Surrogate-model predictions for possibly hypothetical materials:

| Crystal | Space group | Case | Functional | Remark | Result |
|---|---|---|---|---|---|
| AcLuIn2O6 | P-62m | - | ML-r2SCAN | - | formation energy -2.75 eV per atom |
| ordered Ga0.75In0.25P | C2/m | P_i | ML-HSE06 | further charges may be stable | transition level above valence band (+1/0) 0.81 eV |
| Sr3Si4P6 | P21/m | - | ML-r2SCAN | - | electronic permittivity by r2SCAN 8.4 |
| amorphous Si–C–H (24 at.% Si, 29 at.% C and 47 at.% H, mass density 2.104 g cm⁻³) | - | - | ML-r²SCAN+rVV10 | a learned potential made the glass | formation energy -0.03 eV/atom |